Throughout this document, values are a machine-learned model's estimates of what the named functional would produce, not calculations or measurements. Some random noise has been added.

At the ML-predicted HSE06 level, the binding energy (separated minus paired, all defects neutral) for a single Hf interstitial directly beside N at an interstitial site in rock-salt MgO is 7.9 eV.
The ML-predicted HSE06 data give the defect-pair binding energy for interstitial Fe immediately neighbouring the Zr_Ga substitutional defect in wurtzite GaN (remark: all defects neutral) as 0.81 eV.
If you need the pairwise binding energy for the S interstitial immediately neighbouring Pd at an interstitial site in diamond (remark: all defects neutral), ML-predicted HSE06 gives about 4.0 eV.
The short answer is that the ML-predicted HSE06 neutral complex binding energy for substitutional Sb on the O site with the H_i defect as its nearest neighbour in Hf0.5Zr0.5O2 in hafnia's polar orthorhombic form, with Hf and Zr in alternate (001) planes is 2.20 eV.
In this work, the pair stabilization energy (energy saved by combining two neutral defects into a neutral complex) for the F interstitial and the Co_Ti substitutional defect side by side in anatase TiO2 at the ML-predicted HSE06 level is 0.6 eV.
For a system consisting of tetragonal SrTiO3 containing the Zr interstitial and one H atom in place of a host O atom as nearest neighbours, the ML-predicted HSE06 binding energy (energy released when two neutral defects form a neutral pair) is 1.05 eV.
If you need the binding energy for a pair of adjacent defects in ZnTe (F-43m) comprising the N-on-Te substitution and the F interstitial (remark: all defects neutral), ML-predicted HSE06 gives about 1.09 eV.
Note that the ML-predicted HSE06 pair binding energy (neutral charge states, negative if unbound) for the nearest-neighbour pair of one Mn atom in an interstitial position and a single C interstitial in MgO (Fm-3m) is 7.07 eV.
Within ML-predicted HSE06, the pair dissociation energy (energy needed to split the neutral pair into isolated neutral defects) for Br on the Sb sublattice paired with interstitial Cr at nearest-neighbour distance in GaSb comes to about 1.20 eV.
